Estimates from a network trained on simulations for real and hypothetical materials (not simulated directly)

Calculations on the bismuth (0001)–potassium chloride (001) interface with ML-r²SCAN+rVV10 yield a spacing of 3.6 Å.
With ML-r²SCAN+rVV10, we obtain for the nickel (111)–Ti-terminated pentatitanium trisilicide (0001) interface a spacing of 1.4 Å.
With ML-r²SCAN+rVV10, we obtain for Na(110) on Ta2O5(111) (B-type pentoxide structure) a spacing of 1.2 Å.
Calculations on Fe(110) on Ta2C(01−11) (anti-CdI2 structure) with ML-r²SCAN+rVV10 yield a spacing of 2.0 Å.